Formula; Functional; Remark; Result
Fm-3m Cu(100) on R-3m BaGeF6(10-10); ML-r2SCAN+rVV10 with HSE06 band edges; this method failed a lab check; electron barrier height 1.96 eV
a-Al₀.₂₂Ge₀.₂₁As₀.₀₈Se₀.₄₉; ML-HSE06; a learned potential made the glass; estimated E_gap (excl. tail states) 2.32 eV